Calculated results with some random noise added

Within approximate HSE06, P substituting for Si adjacent to Si substituting for Hf in hafnon, HfSiO4 is found to have a binding energy (positive if they attract) (P_Si(+1) + Si_Hf(0) → P_Si–Si_Hf(+1)) of 0.43 eV.

Within approximate HSE06, the first-neighbour pair formed by N on the O sublattice and Al on the In sublattice in bixbyite In2O3 in Ia-3 is found to have a binding energy (positive if they attract) (Al_In(0) + N_O(0) → Al_In–N_O(0)) of 0.04 eV.